Formula  Space group  Case  Functional  Remark  (+/0) level relative to the valence band maximum [eV]
Na2PtH6  Fm-3m, cubic  Sr substituting for Na  ML-HSE06  further charges may be stable  4.55
ordered Ba0.8Sr0.2O  I4/m, tetragonal  Cl substituting for O  ML-HSE06  further charges may be stable  3.50
Bi2Si3O9  P63/m, hexagonal  Sn substituting for Bi  ML-HSE06  further charges may be stable  1.92
Ga4GeSb2Te  I-42m  Sb on Ge's site  ML-r2SCAN+rVV10 with HSE06 band edges  further charges may be stable  0.88
ordered Mg0.75Hg0.25O  Cmmm, orthorhombic  F substituting for O  ML-r2SCAN with HSE06 band edges  further charges may be stable  2.12
ordered GaSb0.5P0.5  I-42d, tetragonal  Ge substituting for Ga  ML-r2SCAN+rVV10 with HSE06 band edges  further charges may be stable  1.38
LaGaAs2  Cmc21, orthorhombic  As vacancy  ML-r2SCAN with HSE06 band edges  further charges may be stable  0.47
MgZnSeS  P3m1  Sc on Mg's site  ML-DD-RSH-CAM  further charges may be stable  3.43
Mg2HfO4  Pbam, orthorhombic  Hf self-interstitial  ML-DD-RSH-CAM  further charges may be stable  6.66
ReSi18N30H11  P1, triclinic  Ta substituting for Re  ML-DD-RSH-CAM  further charges may be stable  1.28
LaBiHf2O7  P43, tetragonal  Zr substituting for La  ML-HSE06  further charges may be stable  3.74
germanium disulfide  I41/acd, tetragonal  O substituting for S  ML-r2SCAN+rVV10 with HSE06 band edges  further charges may be stable  0.15
MgHg2Se3  Cc  La on Hg's site  ML-HSE06  further charges may be stable  1.05
ordered W0.5Mo0.5Se2  P-6m2, hexagonal  Mo vacancy  ML-r2SCAN+rVV10 with HSE06 band edges  further charges may be stable  0.09
Al8O7Cl8  Pmm2, orthorhombic  O vacancy  ML-r2SCAN with HSE06 band edges  further charges may be stable  1.47
MgMoO4  C2/m  C on O's site  ML-r2SCAN with HSE06 band edges  further charges may be stable  2.94
RbAgSe4  P212121, orthorhombic  I substituting for Se  ML-DD-RSH-CAM  further charges may be stable  0.92
K3NbSe4  Pnma  W on Nb's site  ML-HSE06  further charges may be stable  1.63
rubidium magnesium fluoride  Pm-3m, cubic  Al substituting for Mg  ML-r2SCAN with HSE06 band edges  further charges may be stable  8.26
Ba2LaAg5S6  C2/m, monoclinic  Hf substituting for La  ML-HSE06  further charges may be stable  1.93
silicon monoselenide  P21, monoclinic  F substituting for Se  ML-r2SCAN+rVV10 with HSE06 band edges  further charges may be stable  0.39
Sr6Y2Al4O15  C2, monoclinic  Fe substituting for Y  ML-DD-RSH-CAM  further charges may be stable  1.35
BiMgVO5  P21/c, monoclinic  Si substituting for vanadium  ML-r2SCAN with HSE06 band edges  further charges may be stable  0.53
C4H7ClN2Li2O4S  Imma, orthorhombic  N vacancy  ML-HSE06  further charges may be stable  1.25